Estimates, from a fitted model

# ML-estimated lattice constant c [Å]; ML-estimated average atomic volume [Å³ per atom]; ML-estimated thermal expansion coefficient α [ppm/°C]; ML-estimated formation enthalpy [eV per atom]; ML-estimated thermal conductivity [W/mK]
La$_{0.01}$Ce$_{0.99}$Sc$_{0.88}$Sb (No. 139): 12.35, 28.1, 12.4, -0.99, 2.80
Cs$_2$LiH$_6$N$_3$ (No. 84): 7.40, 13.93, 26.9, -0.39, 1.13
Na$_5$FeP$_2$S$_8$F$_2$ (No. 143): 8.76, 20.4, 22.2, -1.34, 1.14
Ge$_2$F$_2$O$_3$ (No. 148): 10.52, 12.21, 11.0, -2.20, 5.9
V(MnGe)$_6$ (No. 191): 7.06, 13.72, 13.7, -0.21, 2.83
Ce$_3$Ag$_{0.81}$Sn$_{0.3}$Ge$_{0.7}$S$_7$ (No. 173): 5.99, 23.0, 10.9, -1.74, 0.92
Sr5P3 (P63/mcm): 10.90, 30.3, 17.3, -1.13, 1.60
CaNiAs (No. 194): 7.94, 19.54, 16.2, -0.87, 17.0
Na2ZnC3N3O (I41/amd): 10.40, 16.35, 21.8, -0.42, 1.97
Mo$_2$MgC (No. 194): 12.31, 13.44, 8.2, -0.14, 25.9
TiAg$_2$Cl$_6$ (No. 148): 14.31, 23.5, 24.2, -1.27, 0.487
GdNi$_{4.28}$B$_{0.72}$ (No. 191): 8.73, 12.89, 10.7, -0.39, 26.4
TaAuGe (P-62m): 5.51, 16.50, 10.7, -0.16, 6.9
NaAg$_2$AsSe$_4$ (No. 121): 9.80, 25.3, 16.8, -0.33, 0.436
HfIr (No. 194): 4.612, 17.38, 7.4, -0.97, 36.9
AsO6Pb2Ta (I4/m): 7.29, 14.88, 11.8, -1.91, 1.15
BaLi$_2$Cd$_2$Si$_2$ (No. 166): 21.28, 22.5, 17.8, -0.32, 1.66
Mn$_2$FeRh (No. 123): 4.625, 13.39, 12.6, -0.21, 23.2
Sr$_2$Co$_{12}$P$_7$ (No. 174): 3.700, 12.71, 11.9, -0.68, 3.43
Gd2OsO5 (P4/n): 6.33, 13.20, 8.6, -2.82, 3.33
BaCo$_{1.53}$Ni$_{0.47}$As$_2$ (No. 139): 13.19, 19.62, 13.6, -0.65, 12.6
Sr2NdFe3O8 (#123): 11.17, 12.55, 10.9, -2.58, 3.87
Mo$_{0.2}$Nb$_{0.2}$Ta$_{0.2}$Hf$_{0.2}$W$_{0.16}$Se$_{0.04}$Si$_2$ (No. 180): 9.04, 14.50, 8.4, -0.48, 15.8
P$_2$RuSm (No. 139): 9.39, 17.67, 10.4, -1.12, 13.2